Surrogate-model predictions

When a P–Sc defect pair (P_{Hf}–Sc_{Hf}) in monoclinic HfO2 is calculated with ML-estimated DFT-HSE06, the binding energy Eb (> 0 is attractive) for neutral defects is 4.1 eV.